Estimates, from a fitted model

Columns: ML-estimated mean atomic volume [Å³]; ML-estimated coefficient of linear thermal expansion [10⁻⁶/K]; ML-estimated Debye temperature θ_D [K]
Si0.95Ge0.05I3: 41.5 32.3 98.4
KLiO: 14.94 26.7 400
V1.85Ni5As0.15O10: 10.48 9.9 540
Ga1.48Co0.52PbO4 [P1]: 14.27 8.7 305
AsNdTe [P4/nmm]: 26.5 13.6 247
VCdH5Pd2O4 [Pmn21]: 9.70 14.0 317
LiMg2Se4Y: 22.8 14.8 286
CeHNi: 14.98 13.2 257